Estimated by a model fitted to DFT

At the ML-HSE06 level, P in place of one Ti atom paired with a vacancy on the Ti site in rutile TiO2 shows an energy gain upon P_Ti(+1) + v_Ti(0) → P_Ti–v_Ti(+1) of 0.4 eV.

According to ML-HSE06, a complex of Hf in place of one Al atom and interstitial Li in wurtzite AlN [P63mc] (remark: shallow levels aren't counted) has a transition level above valence band (+2/+1) of 4.08 eV.

According to surrogate HSE06, a nearest-neighbor pair of Mo on the W site and substitutional Fe on the W sublattice in bulk 2H-WSe2 (remark: shallow levels aren't counted) has a thermodynamic 0/-2 level above the valence band of 1.1 eV.

According to estimated HSE06, the Ag_W-P_S complex in bulk 2H-WS2 has a binding energy (positive if they attract) (between neutral defects) of 0.84 eV.

At the estimated HSE06 level, a nearest-neighbor pair of Mg in place of one C atom and Cl on the C site in C [Fd-3m] shows a binding energy (positive if they attract) (Cl_C(+2) + Mg_C(-1) → Cl_C–Mg_C(+1)) of 5.82 eV.

At the surrogate HSE06 level, the Ba_Ga-Be_i pair in wurtzite GaN [P63mc] (remark: shallow levels aren't counted) shows a transition level above valence band (+2/+1) of 0.19 eV.

At the ML-predicted HSE06 level, substitutional Ba on the Ga site and the O-on-As substitution on neighbouring sites in zinc-blende GaAs (remark: shallow levels aren't counted) shows a thermodynamic charge transition level (+1/0) from the valence band of 0.03 eV.

At the ML-predicted r2SCAN level, Al migration by the interstitial mechanism in Ga2O3 [C2/m] (β-phase, charge +1) shows a migration barrier of 1.38 eV.

According to surrogate HSE06, In on Al's site next to Si on Al's site in zinc-blende AlAs has a reaction energy gain for In_Al(0) + Si_Al(+1) → In_Al–Si_Al(+1) of 0.05 eV.

According to ML-estimated HSE06, the nearest-neighbour configuration of N substituting for O and Mg at a site normally held by Be in wurtzite BeO has a binding energy with pair and constituents neutral of 0.21 eV.

At the ML-HSE06 level, a vacancy of O next to interstitial Co in fluorite CeO2 (remark: shallow levels aren't counted) shows a +1/0 ionization level above the VBM of 3.22 eV.

At the ML-estimated HSE06 level, Y on Si's site next to interstitial Cu in α-quartz SiO2 shows a binding energy of the +2 complex of 1.32 eV.

According to ML-predicted r2SCAN, migration of interstitial bismuth in ZnO [P63mc] (wurtzite, charge +3) has a long-range migration barrier of 1.25 eV.

According to surrogate HSE06, Hf on Cu's site next to Na on Cu's site in cuprite Cu2O (remark: shallow levels aren't counted) has a transition level above valence band (0/-1) of 2.01 eV.

According to ML-r2SCAN, P substituting Nb and migrating via a Nb vacancy in Nb (bcc) has a diffusion barrier of 1.07 eV.

According to ML-estimated HSE06, S occupying one Si site directly beside a single Cl atom replacing C in 4H-SiC has an energy lowering upon pairing, Cl_C(0) + S_Si(0) → Cl_C–S_Si(0) of 2.29 eV.

At the ML-estimated r2SCAN level, Mn atom at an interstitial site with charge 0 in YOF (rhombohedral) shows a migration barrier of 1.85 eV.

At the surrogate HSE06 level, La on the In site paired with a Se atom occupying an O site in bixbyite In2O3 [Ia-3] (remark: shallow levels aren't counted) shows a +2/0 ionization level above the VBM of 1.45 eV.

At the ML-estimated HSE06 level, Re on Si's site next to a vacancy of N in β-Si3N4 [P63/m] (remark: shallow levels aren't counted) shows a -3/-4 level relative to the VBM of 5.78 eV.

According to surrogate HSE06, Hf on Zn's site next to P on Te's site in ZnTe [F-43m] has a binding energy with the Fermi level at mid-gap of 0.93 eV.

According to ML-predicted HSE06, a single Te atom replacing O immediately neighbouring Mn occupying one Al site in alpha-Al2O3 [R-3c] (remark: shallow levels aren't counted) has a +1/0 level, VBM-referenced of 2.49 eV.

At the ML-HSE06 level, Al in place of one Ge atom next to Sc replacing a Ge atom in rutile GeO2 [P42/mnm] shows a binding energy when E_F lies at the valence band's top of 0.77 eV.

At the ML-HSE06 level, one C atom in an interstitial position in the first coordination shell of Nb substituting for Hf in monoclinic HfO2 [P21/c] shows a binding energy of the complex formed via Nb_Hf(0) + C_i(-2) → Nb_Hf–C_i(-2) of 0.75 eV.

According to ML-estimated HSE06, the nearest-neighbour pair of F on the O sublattice and an interstitial Be atom in hexagonal La2O3 [P-3m1] (remark: shallow levels aren't counted) has an energy of the +3/+1 transition above the valence band top of 3.77 eV.

At the ML-estimated HSE06 level, Ga on Zr's site next to Ge on Zr's site in Hf0.5Zr0.5O2 in hafnia's polar orthorhombic form, with Hf and Zr in alternate (001) planes shows a binding energy (positive if they attract) (Fermi level at the host's own trapped hole's level) of 0.33 eV.

According to ML-estimated HSE06, a nearest-neighbor pair of an iron interstitial and substitutional fluorine on the silicon sublattice in zinc-blende SiGe [F-43m] (an ordered alloy) (remark: shallow levels aren't counted) has a ε(+2/+1) − E_V of 0.15 eV.

At the ML-estimated HSE06 level, a complex of Sr at a site normally held by Ge and substitutional Te on the Ge site at nearest-neighbour separation in germanium (remark: shallow levels aren't counted) shows a +1/0 thermodynamic level (from VBM) of 0.09 eV.

At the surrogate r2SCAN level, interstitial N atoms in the +1 charge state in Sc2O3 (bixbyite) shows a migration energy of 1.73 eV.

At the ML-estimated r2SCAN level, Ti interstitial in charge state 0 in Y2O3 [Ia-3] (bixbyite) shows a diffusion barrier of 1.36 eV.

At the ML-estimated HSE06 level, the B_Si-Mn_Si pair in orthorhombic Si2N2O shows an energy gain upon B_Si(-1) + Mn_Si(0) → B_Si–Mn_Si(-1) of 0.45 eV.

At the ML-HSE06 level, C on O's site next to a vacancy of Al in rhombohedral LaAlO3 [R-3c] shows a binding energy for all-neutral constituents of 7.98 eV.

According to estimated r2SCAN, substitutional Ta on the Ca sublattice diffusing with a Ca vacancy in the -2 charge state in fluorite CaF2 has a migration barrier of 2.38 eV.